Surrogate-model predictions

I4/mmm TiH2(101) on P63/mmc Zr(10-11) / ML-predicted r²SCAN+rVV10 / work of separation: 2.8 J/m²
orthorhombic TaNi$_{3}$(010) grown on hexagonal Ru(10$\bar{1}$0) / ML-predicted r²SCAN+rVV10 / work of separation: 5.3 J/m²
L10 MnPt(001) grown on fcc Au(111) / ML-predicted r²SCAN+rVV10 / work of separation: 3.4 J/m²
CaCd2P2(0001) on top of Cs2PtCl6(111) / ML-predicted r²SCAN+rVV10 / work of separation: 0.6 J/m²